ML-r²SCAN gives YZrSi in P4/nmm a spectral width of the hyperbolic regime of 0.000 eV.
ML-r²SCAN gives PdNpGe2 in Pmc21 a spectral width of the hyperbolic regime of 0.000 eV.
ML-r²SCAN predicts that Mg4In5Ga2Ag4 in C2/m has a spectral width of the hyperbolic regime of 0.000 eV.
ML-r²SCAN gives RuIr5Ga6 in Immm a spectral width of the hyperbolic regime of 0.000 eV.
ML-r²SCAN gives Ca3AgIn12 in P4/mmm a spectral width of the hyperbolic regime of 0.000 eV.
ML-r²SCAN gives Ni3Pd3Sn2 in Pmmm a spectral width of the hyperbolic regime of 0.000 eV.
ML-r²SCAN predicts that La2Hf3Cr4P10 in Pnma has a spectral width of the hyperbolic regime of 0.000 eV.
ML-r²SCAN predicts that VBi2Cd3 in P4/mmm has a spectral width of the hyperbolic regime of 0.000 eV.
ML-r²SCAN gives Co2Ge5Rh2Au6 in I4/mcm a spectral width of the hyperbolic regime of 0.000 eV.
ML-r²SCAN predicts that Er2B3C2 in P63mc has a spectral width of the hyperbolic regime of 0.000 eV.
ML-r²SCAN gives Mn2AlSc in P4/mmm a spectral width of the hyperbolic regime of 0.000 eV.
ML-r²SCAN predicts that Sc3Sb4Al in R-3m has a spectral width of the hyperbolic regime of 0.000 eV.